Properties predicted by machine learning for possibly hypothetical materials (not simulated directly)

Crystal & Space group & Case & Functional & Remark & Result \\
\hline
LiBaYO3 & Cmcm, No. 63 & - & ML-DFT-r2SCAN & - & conduction-band effective mass 0.7 m₀ \\
CsRb2KRe4Te10 & R3 & temperature: 300 & ML-r2SCAN+rVV10 & - & direction-averaged phonon thermal conductivity of the isotopically pure crystal at 300 K from the Boltzmann transport equation with r2SCAN 0.26 W m-1 K-1 \\
Ba2SrSi3O9 & C2/c & (10-1) surface & ML-DFT-r2SCAN & - & ionization potential 6.1 eV \\
GeSeS glass (atomic ratio Ge:Se:S = 15:36:49) & - & - & ML-r2SCAN with HSE06's shift & a learned potential made the glass; this method failed a lab check & predicted optical gap E_opt from Tauc extrapolation 2.0 eV \\
AgZn2ScS4 & Pmn21, No. 31 & - & ML-DFT-r2SCAN & - & static relative permittivity 9 \\
trivanadium silicide & P42/n, No. 86 & (101) slab & ML-DFT-r2SCAN & - & E_vac − E_F 4.1 eV \\
Zn2VO4(OH) & Pnma & - & ML-DFT-r2SCAN & - & compression modulus 91 GPa \\
P2O3 & P21/c & - & ML-DFT-r2SCAN & - & electronic part of the relative permittivity (ε_el) 3.2 \\
crystalline NbPd/a-HfO2, interfacial oxygen 7 nm⁻² & - & - & ML-DFT-r2SCAN & a learned potential made the glass & W_sep (unrelaxed) 3.2 J/m^2 \\
FeIrSb6 & C2/m, No. 12 & - & ML-PBEsol + spin-orbit coupling & - & bulk resistivity at room temperature 94 μΩ-cm \\
Al3SbTe2 & P3m1, No. 156 & H at an interstitial site & an ML model of the study of a defect (r2SCAN+rVV10, against HSE06's band edges) & further charges may be stable & E_form (mid-gap Fermi level, growth conditions favoring the defect) 1.1 eV \\
Gd3UO4Cl4 & Amm2, No. 38 & - & ML-r2SCAN+rVV10 & - & m_h* 17 m₀ \\
calcium thiosilicate & Fddd, No. 70 & - & ML-DFT-r2SCAN & without LO-TO splitting & highest-frequency Γ mode without LO–TO splitting 532 cm⁻¹ \\
bismuth oxide & P21/c, No. 14 & Bi-site Sn, growth conditions most conducive to defect formation & ML-r2SCAN with HSE06 band edges & further charges may be stable & formation energy (E_F = E_g/2) 1.3 eV \\
gadolinium molybdate & Pba2, No. 32 & (100) slab & an ML model of the study of adsorption in HSE06 (starting from r2SCAN's structures) & - & HSE06 ΔE_ads(H) 0.5 eV \\
Co/AlP(110) interface & - & - & ML-DFT-r2SCAN & - & interfacial energy γ 1.7 J/m^2 \\